Ba1 F6 Pb2 (Pnma, No. 62)
functional: ML-r²SCAN+U+rVV10
enthalpy of formation: -3.11 eV/atom

Mg2 Mn1 Ni1 O12 V2 Zr1 (P1, No. 1), at 300 K
functional: ML-r²SCAN+U
kL (no isotope scattering): 4.8 W/m·K